Machine-learning estimates, not calculations

ML-estimated r²SCAN+rVV10 run on TiSi2(010) (Fddd) on top of Y2MoO6(110) (remark: this method failed a lab check: work of separation) finished: work of separation = 1.08 J/m²
ML-estimated r²SCAN+rVV10 run on MgAg(111) on top of TaSi2(0001) finished: work of separation = 2.46 J/m²
ML-estimated r²SCAN+rVV10 run on SiC(10−10) (4H type) with a Bi(0001) overlayer (remark: this method failed its lab check) finished: work of separation = 1.2 J/m²
ML-estimated r²SCAN+rVV10 run on ScGe(111) on top of CuAl(11-2) finished: work of separation = 2.18 J/m²